Machine-learning estimates, not calculations

## monoclinic HfO₂ (space group P2₁/c), Si–Mg complex (SiO–MgHf)
estimated HSE06 results
pairing energy (neutral pair from neutral constituents, positive = bound): 5.55 eV

## CSi (space group F-43m), Hfᵢ migration, 3C, q=+2
ML-estimated r2SCAN results
migration barrier: 1.95 eV

## Si (space group Fd-3m), Co migration by the interstitial mechanism, diamond-cubic, charge +2
ML-estimated HSE06 results
migration barrier: 0.69 eV

## CaF₂ (space group Fm-3m), Ptᵢ migration, fluorite-type, q=0
ML-HSE06 results
migration barrier: 1.07 eV

## monoclinic O₂Zr (space group P2₁/c), W–N complex (WZr–NO)
surrogate HSE06 results
pairing energy (N_O (q = -1) + W_Zr (q = 0) → (N_O-W_Zr) (q = -1), positive = bound): 0.2 eV

## GaN, Cr–vacancy complex (Crᵢ–V_Ga)
estimated HSE06 results
remark: shallow levels aren't counted
(+2/+1) defect level above the top of the valence band: 0.46 eV

## alpha-quartz O₂Si, P–Nb complex (PSi–NbSi)
surrogate HSE06 results
pairing energy (neutral pair from neutral constituents, positive = bound): 2.23 eV

## Ge, complex formed by a lattice vacancy and a substitutional vanadium dopant
surrogate HSE06 results
remark: shallow levels aren't counted
(0/−1) defect level above the top of the valence band: 0.09 eV